Estimates, from a fitted model

# ML-estimated enthalpy of formation [eV per atom]; ML-estimated volume per atom [Å³]; ML-estimated Young's modulus [GPa]; ML-estimated thermal conductivity κ [W/(m K)]
TePAuCl₁₂ = -0.60 27.9 12.8 0.78
Bi₂CaSb₂O₉ = -1.83 13.24 146 1.68
FeAl₂N = -0.66 11.38 222 9.7
HoRbF₄ = -3.97 16.88 58 2.21
TmP = -1.74 21.8 156 9.8
Li₁.₀₁O₀.₉₉ = -1.66 8.32 122 5.1
Al₇Eu₂Cl₂₅ = -2.01 28.4 17.8 0.89
HgH₂ = 0.26 15.07 19.7 2.90
CrC₀.₀₉₇N₀.₈₇₃ = -0.61 8.64 421 8.6
Ge₃As₂ = -0.05 21.4 87 6.7
BrHoO3S = -2.35 18.69 46.7 2.24
PtLi₃ = -0.41 13.97 54 73
cubic HCaN (F-43m) = -0.86 12.38 82 7.1
GdIO = -2.96 24.6 57 2.73
trigonal BBr₄Li (P3₁21) = -1.03 27.7 13.2 1.01
NiPt8 = 0.00 14.65 204 53
Na₄H₇Al = -0.27 11.58 47.2 2.91
Tl₂S₃ = -0.24 25.8 26.1 0.74
Cu0.1Pb0.9 = 0.02 28.1 25.9 16.6
In₀.₅₆Ga₀.₄₄N = -0.34 13.50 194 34.3
Bi₂Li₂Te₂Br₂O₇ = -1.41 17.71 46.7 0.83
Ba₂O₃ = -2.45 18.45 77 1.62
Sc₈Pr₂O₁₅ = -3.91 12.17 232 3.74
GdCo3 = -0.20 14.98 115 12.2
Pt₃Cd = -0.21 15.73 169 48.2
SmNaSe₂ = -1.91 26.5 60 2.39
CdMn₂K₃Br₉ = -1.54 30.5 23.6 0.59
NiHfF6 = -3.34 14.49 68 3.26
ordered ErGaSe₁.₅S₁.₅ = -1.53 24.1 62 1.55
orthorhombic PdPt₃ (Cmmm) = 0.00 14.91 176 63
IrAgF₅ = -1.46 14.22 31.9 1.15
GeCoF₄ = -2.21 13.37 55 2.04